Surrogate-model predictions

1. Ni$_3$N (0001) covered by RuAl (100): estimated r²SCAN+rVV10 work of separation per unit area 4.5 J/m2
2. CoSi (111) covered by ThNi$_2$ (0001): estimated r²SCAN+rVV10 work of separation per unit area 4.25 J/m2
3. Hf$_5$Ge$_3$ (10$\bar{1}$0) covered by Ti$_2$O (0001): estimated r²SCAN+rVV10 work of separation per unit area 4.16 J/m2
4. I-4 Zr3Te(100) on Pm-3m LuMg(100): estimated r²SCAN+rVV10 work of separation per unit area 2.47 J/m2
5. P63/mmc Ru(10-10) on Pmmm KAuO2(010): estimated r²SCAN+rVV10 (remark: this method failed a lab check: work of separation) work of separation per unit area 0.51 J/m2
6. BeSe (111)A covered by Rh (111): estimated r²SCAN+rVV10 (remark: this method failed a lab check: work of separation) work of separation per unit area 1.93 J/m2
7. P-6m2 MoC(11-20) on Cmc21 Ge2ON2(100): estimated r²SCAN+rVV10 (remark: this method failed a lab check: work of separation) work of separation per unit area 3.11 J/m2
8. NaErS$_2$ (10$\bar{1}$4) covered by LuS (100): estimated r²SCAN+rVV10 (remark: this method failed a lab check: work of separation) work of separation per unit area 0.91 J/m2
9. V$_3$Si (100) covered by Ir$_2$P (111): estimated r²SCAN+rVV10 work of separation per unit area 4.8 J/m2
10. P63/mmc V2AlC(0001) on Fd-3m Si(111): estimated r²SCAN+rVV10 (remark: this method failed a lab check: work of separation) work of separation per unit area 3.95 J/m2
11. hexagonal Co (0001) covered by Ga (111): estimated r²SCAN+rVV10 work of separation per unit area 3.22 J/m2
12. Ru (0001)/berlinite-type AlPO$_4$ (10$\bar{1}$2) interface: estimated r²SCAN+rVV10 (remark: this method failed a lab check: a work of adhesion's change between two substrates) interface separation energy 1.05 J/m2